Estimates, from a fitted model

# ML-estimated thermal conductivity [W/(m K)]; ML-estimated volume per atom [Å³ per atom]; ML-estimated energy of formation [eV/at.]; ML-estimated melting point [K]
GaP0.1Sb0.9 | 9.6 27.5 -0.24 973
Ba2Si2Ga4PdSe14 | 0.63 26.2 -1.0 1188
Ca3AlSb3 | 1.52 29.6 -0.9 1460
RbBa2I5 | 0.60 44.1 -2.0 892
Na2SnH10O8 | 1.93 9.01 -1.3 661
KInO2 (Pna21, No. 33) | 5.5 16.87 -1.8 1623
KNa9MgSb4 | 1.06 29.5 -0.56 1043
RhAsSe | 10.5 17.35 -0.67 1601
Ba0.4Sr0.6SnO3 | 3.66 13.44 -2.6 2082
Na3HfF7 (Cm, No. 8) | 1.47 13.24 -3.5 1043
GaInBi2 | 2.86 33.6 -0.04 534
SiAg3Se4 (Pmn21, No. 31) | 0.295 24.0 -0.29 978
Ba2O | 5.4 41.3 -1.9 1210
Li2ZrWO6 | 3.40 10.68 -2.8 1684
K2WSe4 | 1.01 31.7 -0.9 860
Zn4SiAs4 | 2.45 20.4 -0.28 1210